Neural-network predictions for materials that may not exist (not simulated directly)

With ML-r2SCAN+rVV10, we obtain for 40.8Al$_{2}$O$_{3}$–33.8SiO$_{2}$–25.4HfO$_{2}$ glass (mol%) (remark: a learned potential made the glass) a Young modulus of 127 GPa.

Calculations on RbY$_{7}$Zn$_{12}$Ag$_{4}$ (No. 164) with ML-r2SCAN yield an E$_{f}$ of -0.30 eV per atom.

With ML-r2SCAN with HSE06 band edges, we obtain for ScP deposited on Ge(110) (remark: this method failed a lab check) an electron Schottky barrier of 0.48 eV.

Calculations on 52SnO$_{2}$–32.4SiO$_{2}$–9.2Al$_{2}$O$_{3}$–6.4La$_{2}$O$_{3}$ glass (mol%) with ML-r2SCAN with HSE06's shift (remark: a learned potential made the glass; this method failed a lab check) yield an estimated Tauc gap of 3.76 eV.

Calculations on a neutral vacant Li site (Va$_{Li}$) in LiCd$_{2}$AlS$_{4}$ (No. 2) (under lithium-rich conditions) with ML-r2SCAN+rVV10 yield a formation energy E$_{f}$ of 4.04 eV.

With ML-GW (G0W0 from r2SCAN), we obtain for Tl$_{2}$BiInS$_{4}$ (No. 12) an estimated bandgap energy of 1.31 eV.

Calculations on NiAl$_{2}$Cr$_{3}$S$_{8}$ (No. 160) with ML-r2SCAN yield a shear modulus of 48.7 GPa.

With ML-r2SCAN+rVV10, we obtain for Ag$_{12}$Ge$_{18}$S$_{54}$Te$_{16}$ glass (remark: a learned potential made the glass) a Young modulus of 23.5 GPa.

With ML-r2SCAN, we obtain for a neutral vacant Sr site (Va$_{Sr}$) in Sr$_{2}$Mg$_{3}$Ga$_{2}$ (No. 12) (under strontium-rich conditions) a formation energy E$_{f}$ of 1.92 eV.

Calculations on K$_{6}$YSc$_{2}$Os$_{6}$ (No. 194) with ML-r2SCAN (remark: without LO-TO splitting) yield an ω$_{max}$(Γ) of 333 1/cm.

Calculations on ZrGa$_{2}$ deposited on Ge(110) with ML-r2SCAN yield an interface energy of 0.78 J/m^2.

With ML-r2SCAN, we obtain for La$_{5}$Ge$_{3}$N$_{9}$(110) (No. 64) (from the bulk band edges) a valence band maximum below the vacuum level of 3.39 eV.